To the reader: each result here is what a machine-learned model estimates the named functional would give, not a calculation or measurement. Some random noise has been added.

For a system consisting of TiIr on Si(001) with Mg occupying one Si site at the interface (remark: an idealized interface), the ML-r2SCAN interface segregation energy (referenced to the dopant inside the semiconductor, negative if the best interface site attracts it) is -2.52 eV.
For a complex of a substitutional Si atom and substitutional Mg at nearest-neighbour separation in germanium, the pairing energy (isolated neutral defects minus neutral pair, positive if bound) expected from ML-HSE06 is about 0.31 eV.
Q: What is the ML-HSE06 total binding energy (energy released on assembling the neutral cluster from isolated neutral defects) for a cluster of three Al and one Si substituted next to a vacancy in Ge? A: 1.0 eV.
The predicted relaxed separation energy per unit area for TiN(001) in contact with N-ended Ta2N(-12-11) (ε-Fe2N structure) across an interface containing 1.4e15 N atoms per square centimetre (remark: not checked against measurements), using ML-r2SCAN, is 0.2 J/m2.
Estimated relaxed work of separation for the Cu(111)/rock salt-type ZrC(001) junction incorporating Cl impurities at 7.5e14 cm⁻² (remark: not checked against measurements) (ML-r2SCAN): 0.5 J/m2.
The predicted relaxed separation work (lower of the values for leaving the impurity on the film or on the substrate) for an interface holding Mg at a coverage of 0.47 ML between W(110) and ThO2(111) (fluorite structure) (remark: this method failed a lab check: a work of adhesion's change between two substrates), using ML-r2SCAN+rVV10, is 1.50 J/m2.
The ML-r2SCAN bulk-to-interface segregation energy for substitutional As where TaAl3 meets Si(001) (remark: an idealized interface) is about -0.6 eV.
As for Al at a site normally held by Si at the buried interface of YGe-covered Si(110) (remark: an idealized interface), the interfacial segregation energy with ML-r2SCAN comes out at -1.21 eV.
